Ca3TbAlTi3O12 (Pc) was studied in ML-r2SCAN (remark: 4f levels left out), where its predicted E_g^dir equals 3.06 eV.